Surrogate-model predictions

Crystal  Space group  Case  Functional  Remark  Result
monoclinic zirconia  P21/c  nearest-neighbor Ni_i–Re_Zr pair  surrogate HSE06  shallow levels aren't counted  trap depth Ec − Et (3+/2+) 2.68 eV
wurtzite GaN  P63mc  Li on Ga's site next to Y on Ga's site  estimated HSE06  shallow levels aren't counted  trap depth Ec − Et (−/2−) 1.95 eV
zinc-blende gallium arsenide  F-43m  nearest-neighbor Ni_i–N_As pair  surrogate HSE06  shallow levels aren't counted  trap depth Ec − Et (+/0) 1.26 eV
rhombohedral LaAlO3  R-3c  Ga on O's site next to Si on Al's site  estimated HSE06  shallow levels aren't counted  trap depth Ec − Et (6+/4+) 3.56 eV